crystal & space group & system & method & remark & result \\
\hline
K2CeMgBiSe3O2 & P2_12_12_1 & - & ML-DFT-r2SCAN & - & estimated band gap 0.77 eV \\
Co(0001) on B-ended Ta2B(001) (CuAl2 structure) & - & - & ML-r²SCAN+rVV10 & this method failed a lab check & work of separation 4.74 J/m² \\
HfS2 & P21/c & neutral Hf vacancy, Hf-rich & ML-DFT-r2SCAN & - & formation energy 7.88 eV \\
ZrSiSe (001) on GaF3 (10-14) & - & - & ML-r²SCAN+rVV10 with HSE06 band edges & this method failed a lab check & electron barrier 0.51 eV \\
Sr2Li10Mg3As10 & P4/mbm & - & ML-r²SCAN+rVV10 & - & shear modulus 35.2 GPa \\
LiBiTe2 & R-3m & - & ML-r²SCAN+rVV10 & - & estimated band gap 1.36 eV \\
FrWCl6 & C2/c & - & ML-r²SCAN+U+rVV10 & - & estimated band gap 1.29 eV \\
Rb2LiScF6 & Fm-3m & - & ML-DFT-HSE06 & - & estimated band gap 9.53 eV \\
KNaTa2O6 & P4/mmm & - & ML-DFT-HSE06 & - & estimated band gap 3.66 eV \\
ordered BeSn0.5Si0.5As2 & I-4 & point defect Al_Si & ML-DFT-HSE06 & further charges may be stable & transition level above valence band (0/-1) 0.03 eV \\
junction between InAs1−xPx (x = 0.9375) and InxAl1−xAs (x = 0.6875) on a (001) GaP substrate & - & - & ML-HSE06 + SOC & this method failed a lab check & electron barrier from the first layer into the second -0.03 eV \\
CaAgSeF & P4/nmm & point defect Sr_Ag, defect formation energy minimized over growth conditions & ML-r²SCAN with HSE06 band edges & further charges may be stable & formation energy with Fermi level in mid gap 2.19 eV \\
amorphous Ta-Al-Si-O (cation ratio Ta:Al:Si = 54:42:4) & - & - & an ML model of a learned potential & - & density 5.44 g/cm³ \\
Zr2Pd/Si (111) stack & - & - & ML-DFT-r2SCAN & - & interface energy -0.53 J/m² \\
junction between La0.5Y0.5Al0.25Sc0.75O3 and SrTiO3 on a (001) SrTiO3 substrate & - & - & an ML model of a dielectric-dependent hybrid + SOC & this method failed a lab check & hole barrier from the first layer into the second -0.27 eV \\
In3CuSiSe7 & P6_3 & v_Cu migration, ion charge: 1, path: the easiest & ML-HSE06 on a learned potential's paths & - & migration barrier 0.82 eV \\
Cd2Ba2O5 & Pbam & point defect v_O^0, O-rich & ML-DFT-r2SCAN & - & formation energy 0.66 eV \\
TaS2 on c-BN(001) & - & - & ML-r²SCAN with HSE06 band edges & this method failed a lab check & electron barrier 3.45 eV \\
amorphous La67Ni33 oxynitride with 41% N & - & - & ML-r²SCAN+rVV10 & a learned potential made the glass & formation energy -2.30 eV/atom \\
As2S3 & R-3m & - & ML-DFT-HSE06 & - & estimated band gap 1.12 eV \\
PdSb2 (111) on HfS3 (001) & - & - & ML-r²SCAN+rVV10 with HSE06 band edges & this method failed a lab check & electron barrier 0.30 eV \\
ScZr gate electrode on a-ZrO2 & - & - & ML-DFT-r2SCAN & a learned potential made the glass; this method failed a lab check & effective work function 3.63 eV \\
VMnRuSi & F-43m & - & ML-DFT-r2SCAN & - & estimated band gap 0.00 eV \\
BeMn2F6 & I4_1/acd & - & ML-r²SCAN+U and HSE06 & - & electronic permittivity 2.14 \\